Estimates, from a fitted model

Columns: ML-estimated bandgap [electronvolts]; ML-estimated enthalpy of formation [eV per atom]; ML-estimated highest zone-center phonon frequency [cm⁻¹]; ML-estimated thermal conductivity κ [W m⁻¹ K⁻¹]; ML-estimated volume per atom [Å³ per atom]
RbLaSiS4, 3.9, -1.7, 545, 1.03, 26.5
Si0.03TeSn0.97, 0.25, -0.29, 60.5, 2.44, 31.6
BiSeCl, 1.5, -0.67, 227, 0.98, 27.4
AgSmF4 (silver samarium fluoride), 5.2, -3.2, 424, 1.26, 14.49
NaEuO2 (sodium europium oxide), 3.5, -2.8, 456, 4.92, 14.39
Ba2NaAg3O5 (barium sodium silver oxide), 1.3, -1.4, 572, 1.18, 16.91
LaW0.9Mo5.1S8 (lanthanum tungsten molybdenum sulfide), 0.53, -1.0, 435, 2.28, 18.42
CuNaSe4 (copper sodium selenide), 1.3, -0.39, 265, 1.05, 23.8
Cs2Sn(AsSe3)2, 1.5, -0.65, 274, 0.55, 32.1
GaNb4S0.6Se7.4, 0.12, -1.0, 383, 1.46, 21.6
CH6N0.8Pt0.2SnI3, 1.0, -0.27, 2724, 1.12, 19.55
Be2Zn3Cd5Te10 (beryllium zinc cadmium telluride), 2.1, -0.50, 438, 1.72, 29.2
EuNiCuS3, 0.8, -1.1, 355, 1.51, 18.15
Sb2O2.7S0.3, 2.9, -1.4, 703, 1.64, 17.37
GeS4SrZn, 3.4, -1.2, 438, 1.46, 23.6
RuSSe, 1.1, -0.63, 392, 12.3, 15.98
FeIO3, 2.1, -1.0, 727, 2.92, 14.40
Cs2WO1.7Cl4.3, 2.8, -1.9, 901, 0.55, 28.2
Tb0.03Co0.97VO4 (terbium cobalt vanadium oxide), 1.6, -1.9, 916, 5.01, 11.68
Cs2In3AgSe6 (cesium indium silver selenide), 1.8, -0.9, 238, 0.493, 32.8
I-42d ZnGeSb2, 0.53, -0.08, 237, 7.1, 28.1
Si0.95Ge0.05O2, 8.2, -3.1, 1185, 4.72, 12.86
Br6CdTl4, 3.1, -0.9, 131, 0.297, 31.9
Mg2GaAgS4 (magnesium gallium silver sulfide) (Pmn21, #31), 3.2, -1.2, 389, 1.54, 22.0